formula; symmetry; case; theory; result
Ir4ScZr3; Pmmm; (011) face; ML-RPBE; RPBE ΔE_ads(*H) -0.60 eV
Cr3Na4NpS8; R-3m; (10-14) face; ML-r2SCAN; OH adsorption energy (r2SCAN) -0.22 eV
ordered Hf0.2Ti0.8Te2; P-3m1; (0001) face; an ML model of the study of adsorption in HSE06+D4 (starting from r2SCAN+rVV10's structures); energy of adsorption of hydrogen from D4-corrected HSE06 0.56 eV
As2CdSi; I-42d; (110) face; an ML model of the study of adsorption in HSE06+D4 (starting from r2SCAN's structures); ΔE_ads(CO) at the HSE06-D4 level -0.51 eV
Ir7Mg7O29Si; Cmm2; (010) face; ML-RPBE; RPBE ΔE_ads(*Cl) 0.32 eV
ISbTe; Pnma; (001) face; an ML model of the study of adsorption in HSE06 (starting from r2SCAN's structures); HSE06 adsorption energy of H2O -0.26 eV
CGaNb3; Cmcm; (010) face; ML-RPBE; E_ads of OH (RPBE) -1.56 eV
Al4CuTi2; I4/mmm; (101) face; ML-r2SCAN; H adsorption energy (r2SCAN) -0.63 eV